a (120)-oriented YSc$_{3}$S$_{3}$ surface [Pmn2$_{1}$, no. 31] was studied in ML-r2SCAN+rVV10, where its surface energy equals 1.23 J/m2.